Pt2RhTe6 (space group P6/mmm, no. 191) was studied in ML-r2SCAN meta-GGA, where its plasma frequency equals 4.0 eV.

ScRh2Sn2 (space group C2/m, no. 12) was studied in ML-r2SCAN meta-GGA, where its plasma frequency equals 3.7 eV.